Estimated by a model fitted to DFT

P6/mmm LaZn5(10-10) on P63/mmc Re(10-10)
functional: ML-predicted r²SCAN+rVV10
interfacial work of separation: 3.4 J m⁻²

cubic Pd13Te3(111)/trigonal Sc2C(0001) interface
functional: ML-predicted r²SCAN+rVV10
interfacial work of separation: 3.7 J m⁻²

rhombohedral PtTe(0001)/trigonal Ge2As2Te5(0001) interface
functional: ML-predicted r²SCAN+rVV10
remark: this method failed a lab check: work of separation
interfacial work of separation: 0.5 J m⁻²

monoclinic Ga2Se3(010)/monoclinic Zn3Mo2O9(001) interface
functional: ML-predicted r²SCAN+rVV10
interfacial work of separation: 0.5 J m⁻²

rhombohedral As(0001)/hexagonal Li3P(10-10) interface
functional: ML-predicted r²SCAN+rVV10
remark: this method failed a lab check: work of separation
interfacial work of separation: 0.3 J m⁻²

hexagonal NbSe2(0001)/hexagonal TaB2(10-11) interface
functional: ML-predicted r²SCAN+rVV10
interfacial work of separation: 0.9 J m⁻²

Im-3m K(111) on F-43m ZnS(111)A
functional: ML-predicted r²SCAN+rVV10
remark: this method failed a lab check: work of separation
interfacial work of separation: 0.9 J m⁻²

Cr(110)/rock salt-type KBr(110) interface
functional: ML-predicted r²SCAN+rVV10
remark: this method failed a lab check: a work of adhesion's change between two substrates
interfacial work of separation: 0.5 J m⁻²

Fm-3m NdS(100) on Fd-3m PrPt2(100)
functional: ML-predicted r²SCAN+rVV10
interfacial work of separation: 1.9 J m⁻²

tetragonal TiSb2(110)/cubic LaS(100) interface
functional: ML-predicted r²SCAN+rVV10
interfacial work of separation: 1.4 J m⁻²

rhombohedral RbLuSe2(0001)/cubic C(110) interface
functional: ML-predicted r²SCAN+rVV10
interfacial work of separation: 0.5 J m⁻²

cubic SrTl(100)/cubic HfN(100) interface
functional: ML-predicted r²SCAN+rVV10
interfacial work of separation: 1.4 J m⁻²

CsCl-type LiTl(100)/hexagonal AlN(10-10) interface
functional: ML-predicted r²SCAN+rVV10
remark: this method failed a lab check: work of separation
interfacial work of separation: 1.6 J m⁻²

P-62m Pd2Si(10-10) on Fm-3m RbCl(110)
functional: ML-predicted r²SCAN+rVV10
remark: this method failed a lab check: work of separation
interfacial work of separation: 0.6 J m⁻²

cubic MgPd(100)/cubic NbRuSb(100) interface
functional: ML-predicted r²SCAN+rVV10
remark: this method failed a lab check: work of separation
interfacial work of separation: 2.7 J m⁻²

orthorhombic Si2N2O(100)/perovskite YScO3(110) interface
functional: ML-predicted r²SCAN+rVV10
interfacial work of separation: 3 J m⁻²